Machine-learning estimates for real and hypothetical materials (not calculations).

At the ML-r2SCAN, quasi-harmonic to first order level, orthorhombic Pt₃As (Pmmn) shows a mean linear thermal expansion coefficient at 300 K from r2SCAN of 11.5 10⁻⁶/K. At the ML-r²SCAN level, a (101̄2)-oriented surface of hexagonal MgRh₂Ga (P6₃/mmc) shows a workfunction of 4.26 eV. At the ML-HSE level, a (011)-oriented surface of orthorhombic Cd₅Hf₄S₁₃ (Cccm) (from the bulk band edges) shows a VBM depth below vacuum of 6.61 eV. At the ML-r2SCAN+rVV10 with HSE06 band edges level, a film of rhombohedral GeTe(112̄0) on K₂Se₃(100) shows a valence band lineup (GeTe measured from K₂Se₃) of 1.18 eV. According to ML-HSE, a (010)-oriented surface of orthorhombic MgGeN₂ (Pna2₁) (from the bulk band edges) has a VBM depth below vacuum of 6.37 eV. At the ML-r²SCAN level, amorphous germanium-silicon-tellurium (11 at.% Ge, 15 at.% Si and 74 at.% Te) (remark: a learned potential made the glass) shows a static relative permittivity εr of 18.8. At the ML-r²SCAN level, the neutral V(O) defect in tetragonal Sr₃PbO₅ (I4cm) (O-rich limit) shows a ΔEf of 1.86 eV. At the ML-r²SCAN level, monoclinic Pt₃P₄ (P2₁/c) shows a Drude plasma energy ħΩ_p of 2.24 eV. According to ML-r²SCAN, triclinic Ca₂La₆MnV₃N₁₂ (P1̄) has an effective mass (holes) of 4.7 m0. At the ML-r²SCAN level, rhombohedral Ca₂Rh₃Mg (R3̄m) shows a Drude plasma energy ħΩ_p of 3.74 eV. At the ML-r2SCAN with HSE06 band edges level, the interface between RhO₂ and ZnO(0001) (remark: this method failed a lab check) shows a Schottky barrier height for electrons of 1.36 eV. According to ML-r2SCAN+rVV10, Sr and Mo on each other's sites in SrMo3Te3 (P63/m) (charge: 0) has a site-exchange energy for two neighboring atoms of 5.95 eV. According to ML-r²SCAN, crystalline Ti₃Ta in contact with a-HfO₂, with 4.5 O/nm² at the interface (remark: a learned potential made the glass; this method failed a lab check) has an effective metal work function of 3.69 eV. According to ML-HSE, the P(Ga) defect in tetragonal ordered Ga₀.₅Al₀.₅P (P4̄m2) (remark: further charges may be stable) has a charge-state transition level (0/-1) referenced to the VBM of 2.10 eV. At the ML-r2SCAN+rVV10 with HSE06 band edges level, Mo₃Ge(100) on GeSb₂Te₄(0001) (remark: this method failed a lab check) shows a Schottky barrier height for electrons of 0.10 eV. According to ML-r²SCAN, a (0001)-oriented surface of rhombohedral Y₅N (R3̄m) has a r²SCAN adsorption energy of H of -1.31 eV. According to ML-r²SCAN, a (110)-oriented surface of cubic LuMgZn₂ (Fm3̄m) has a workfunction of 3.99 eV. According to ML-r2SCAN with HSE06 band edges, the interface between VIr₃ and GaN(0001̄) (remark: this method failed a lab check) has a Schottky barrier height for electrons of 1.35 eV. According to ML-r2SCAN+rVV10, CuPd(110) on Al-ended V2AlC(0001) (211 MAX structure) (remark: this method failed a lab check) has a work of separation (WoS) of 3.98 J m⁻². According to ML-HSE06 + SOC, the interface of InAlP (In fraction 0.125) with AlAs on a (001) In₀.₁₂₅Ga₀.₈₇₅P substrate (remark: this method failed a lab check) has a valence band lineup (In₀.₁₂₅Al₀.₈₇₅P measured from AlAs) of -0.57 eV. According to ML-r2SCAN with hybrid band edges, the a-VPO₄/4H-SiC heterojunction (remark: a learned potential made the glass; this method failed a lab check) has a conduction-band offset ΔEc (VPO₄ relative to 4H-SiC) of 1.31 eV. According to ML-HSE, monoclinic PbUSc₂O₈ (P2₁/c) has a predicted bandgap of 3.16 eV. At the ML-r2SCAN+rVV10 with HSE06 band edges level, F on O's site in Sn3O4 (P21/c) (in the growth that favours it most) (remark: further charges may be stable) shows a ΔHf (EF = E_VBM + Eg/2) of 0.39 eV. At the ML-r2SCAN+U level, tetragonal Sc₂CrO₄ (P4₁) shows a bulk modulus B of 170 GPa. At the ML-r²SCAN level, an isolated Au solute atom in cubic Nb (Im3̄m) shows a solution energy relative to the elemental solute of -0.66 eV. At the ML-HSE06 + SOC level, Cd0.25Mg0.75S0.9375Se0.0625/In0.375Ga0.625As0.25P0.75 on MgS(110) (remark: this method failed a lab check) shows a conduction band lineup (In₀.₃₇₅Ga₀.₆₂₅As₀.₂₅P₀.₇₅ measured from Cd₀.₂₅Mg₀.₇₅S₀.₉₃₇₅Se₀.₀₆₂₅) of -0.14 eV. According to ML-HSE, a (012̄)-oriented surface of triclinic Ru₁₁ReO₄₈ (P1) (from the bulk band edges) has a VBM depth below vacuum of 8.75 eV. According to ML-r²SCAN, the interface between MgB₂ and ZnO(0001) has an interface energy per unit area of -3.87 J m⁻². At the ML-r²SCAN level, tetragonal LaBeTe₅ (P4mm) shows a bulk modulus B of 34.2 GPa. At the ML-HSE06 + SOC level, the interface of Zn₀.₈₁₂₅Cd₀.₀₆₂₅Mg₀.₁₂₅Te with GaSb on a (001) In₀.₂₅Al₀.₇₅As₀.₂₅Sb₀.₇₅ substrate (remark: this method failed a lab check) shows a valence band lineup (Zn₀.₈₁₂₅Cd₀.₀₆₂₅Mg₀.₁₂₅Te measured from GaSb) of -0.83 eV. According to ML-r²SCAN, monoclinic Ca₂NiGa₆ (C2/m) has a Drude plasma energy ħΩ_p of 4.60 eV. At the ML-r²SCAN level, Np(WO3)2 (P21/c) shows an effective mass (holes) of 4.1 m0.